Values estimated by a neural network for materials that may not exist

ML-r2SCAN run on YGaAl4Sn2 [R-3m], Al_Sn–Sn_Al double antisite, charge: 0 finished: defect formation energy E_form of a closely spaced antisite pair = 0.63 eV
ML-r2SCAN run on Ni3La [Pm-3m], Ni and La on each other's sites, charge: 0 finished: defect formation energy E_form of a closely spaced antisite pair = 2.85 eV
ML-r²SCAN+rVV10 run on SiP2S [Pmmn], S and Si on each other's sites, charge: 0 finished: defect formation energy E_form of a closely spaced antisite pair = 3.05 eV
ML-r2SCAN run on Zr2Rh [P21], Rh and Zr on each other's sites, charge: 0 finished: defect formation energy E_form of a closely spaced antisite pair = 2.04 eV
ML-r2SCAN run on ZnTi(BO3)2 [P2_1/c], B_Ti–Ti_B double antisite, charge: 0 finished: defect formation energy E_form of a closely spaced antisite pair = 2.18 eV
ML-r2SCAN run on Ni2VSi [Fm-3m], paired Si-on-V and V-on-Si antisites, charge: 0 finished: defect formation energy E_form of a closely spaced antisite pair = 0.99 eV
ML-r²SCAN+rVV10 run on Mn4PdS8 [C2/m], S_Mn–Mn_S double antisite, charge: 0 finished: defect formation energy E_form of a closely spaced antisite pair = 2.81 eV
ML-r2SCAN run on NaLi2Ni2O4 [C2/m], Li_Ni–Ni_Li double antisite, charge: 0 finished: defect formation energy E_form of a closely spaced antisite pair = 0.79 eV